| compound | symmetry | case | method | result |
|---|---|---|---|---|
| Tl3MgCl5 | I4/mcm | - | ML-r2SCAN+rVV10 | hole mass 1.29 m_e |
| tetragonal Al5TaTi2 | I4/mmm | (105) surface plane | ML-r²SCAN | work function 4.38 eV |